Learned estimates of DFT results (not first-principles results).

Calculations on PtAl₂CSO₂ (P4₁22) with ML-r2SCAN yield a static dielectric constant of 11.4.
With ML-r2SCAN, we obtain for thulium tantalate (C2/c) a static dielectric constant of 18.6.
Calculations on rubidium tetrachloroplatinate (P4/mmm) with ML-r2SCAN and r2SCAN+rVV10 yield a static dielectric constant of 4.32.
Calculations on CaGe₂NbO₇ (C2) with ML-r2SCAN+U and HSE06 yield a static dielectric constant of 16.3.
With ML-r2SCAN, we obtain for Li2ZnTe2 (P3m1) a static dielectric constant of 11.5.
Calculations on Cd4GeS6 (Cc) with ML-r2SCAN yield a static dielectric constant of 10.0.
With ML-r2SCAN and r2SCAN+rVV10, we obtain for PbSb2Te4 (R-3m) a static dielectric constant of 166.
With ML-r2SCAN, we obtain for AgKS (I4/mmm) a static dielectric constant of 6.6.
Calculations on Sr4PtTi3O12 (P-1) with ML-r2SCAN yield a static dielectric constant of 90.
With ML-r2SCAN, we obtain for germanium carbide (P3m1) a static dielectric constant of 10.6.
Calculations on YBeSiN₃ (P1̄) with ML-r2SCAN yield a static dielectric constant of 15.4.
Calculations on CuMg₄LiRa₂O₁₀ (P2₁/c) with ML-r2SCAN yield a static dielectric constant of 13.1.
Calculations on AlW4Se8 (F-43m) with ML-HSEsol yield a static dielectric constant of 11.4.
With ML-PBEsol, we obtain for SrYb2Ga2B2O10 (P-1) a static dielectric constant of 12.8.
With ML-r2SCAN, we obtain for Ga₇In₃Al₁₄S₃₆ (Immm) a static dielectric constant of 11.4.
Calculations on BaPaNbO6 (P3) with ML-r2SCANh yield a static dielectric constant of 17.5.
With ML-r2SCAN+U and HSE06, we obtain for FeCs₂F₆ (Cmcm) a static dielectric constant of 6.19.
Calculations on Al₂₂Zn₇O₄₀ (P1) with ML-r2SCAN yield a static dielectric constant of 8.9.
Calculations on Lu₇As₃Se₆ (P3̄1m) with ML-r2SCAN yield a static dielectric constant of 20.1.
With ML-r2SCAN and r2SCAN+rVV10, we obtain for AlGa₂Se₃ (C2/m) a static dielectric constant of 8.7.
Calculations on CuCa₂AsO₄ (P1) with ML-r2SCAN yield a static dielectric constant of 11.5.
Calculations on CaLiP₃O₉ (P1̄) with ML-r2SCAN yield a static dielectric constant of 6.14.
Calculations on MgZnTePb₂Se₇ (P3m1) with ML-r2SCAN and r2SCAN+rVV10 yield a static dielectric constant of 35.0.
Calculations on V₂O₆H₃ (Cm) with ML-r2SCAN+U and HSE06 yield a static dielectric constant of 11.9.
With ML-r2SCAN, we obtain for Ni₃Mn₄U₄BaK₄O₂₄ (P4/nmm) a static dielectric constant of 17.5.
Calculations on Sr10Zn2Sb7As (R-3m) with ML-r2SCAN and r2SCAN+rVV10 yield a static dielectric constant of 16.3.
With ML-r2SCAN0, we obtain for W₂Ga₃Dy₃N₂O₁₁ (C2) a static dielectric constant of 18.7.
With ML-r2SCAN, we obtain for ScLu₃O₆ (R3̄) a static dielectric constant of 12.7.
With ML-r2SCAN and r2SCAN+rVV10, we obtain for Y₂Ge₅O₁₀ (Pca2₁) a static dielectric constant of 11.7.
With ML-r2SCAN, we obtain for IrSrO₃ (P2₁2₁2₁) a static dielectric constant of 21.3.
With ML-r2SCAN, we obtain for V2O2(Te2O5)(TeO3)2 (Pc) a static dielectric constant of 21.4.
With ML-r2SCAN, we obtain for SnNiY₂O₆ (R3) a static dielectric constant of 14.0.